Machine-learning estimates, not calculations

cubic LiAlSi(110) deposited on tetragonal Cu2ZnSiTe4(110) by ML-r2SCAN+rVV10 -> work of separation 0.87 J/m²
cubic LuPd(110) deposited on orthorhombic CsPbBr3(010) by ML-r2SCAN+rVV10 (remark: this method failed a lab check: work of separation) -> work of separation 1.26 J/m²
IrO2(110) (rutile type)/Bi(0001) interface by ML-r2SCAN+rVV10 (remark: this method has passed no lab check, and failed one on pairs that react) -> work of separation 1.21 J/m²
Fm-3m Rb2TeCl6(100) on Cmc21 Si2N2O(110) by ML-r2SCAN+rVV10 -> work of separation 0.65 J/m²
monoclinic Nb2Se3(10-1) deposited on monoclinic Pt3Si(10-1) by ML-r2SCAN+rVV10 -> work of separation 0.99 J/m²
P6/mmm HfB2(11-20) on Fd-3m LaRh2(100) by ML-r2SCAN+rVV10 -> work of separation 4 J/m²
orthorhombic ZnSiN2(010) deposited on cubic BaS(100) by ML-r2SCAN+rVV10 -> work of separation 0.79 J/m²
F-43m SiGe(110) on I-42d CuAlSe2(103) by ML-r2SCAN+rVV10 -> work of separation 1.43 J/m²
cubic ThTe(110) deposited on hexagonal NbSe2(0001) by ML-r2SCAN+rVV10 -> work of separation 1.84 J/m²
orthorhombic CaAg(001) deposited on hexagonal InGaO3(11-20) by ML-r2SCAN+rVV10 (remark: this method failed a lab check: work of separation) -> work of separation 2.43 J/m²
orthorhombic LaScO3(100) deposited on cubic LiH(100) by ML-r2SCAN+rVV10 -> work of separation 0.62 J/m²
orthorhombic FeB(210) deposited on cubic MgO(100) by ML-r2SCAN+rVV10 (remark: this method failed a lab check: work of separation) -> work of separation 1.07 J/m²
Li-ended LiAlO2(101) (γ-LiAlO2 type)/Ga(010) interface by ML-r2SCAN+rVV10 (remark: this method failed a lab check: a work of adhesion's change between two substrates) -> work of separation 0.64 J/m²
cubic TbTe(100) deposited on tetragonal W5Si3(100) by ML-r2SCAN+rVV10 -> work of separation 1.78 J/m²
cubic HfN(100) deposited on cubic TiIr3(110) by ML-r2SCAN+rVV10 -> work of separation 3.71 J/m²
P6/mmm VB2(10-11) on I4/mmm Pt2Si(100) by ML-r2SCAN+rVV10 -> work of separation 2.88 J/m²